# Learned estimates of DFT results for materials that may not exist

- TiNiRh₂ (P4/mmm): ML-DFT (r2SCAN) spin polarisation of current -15 %
- Fr₂LiGdI₆ (Fm3̄m): ML-r2SCAN+rVV10 electron density of states mass 20 m_e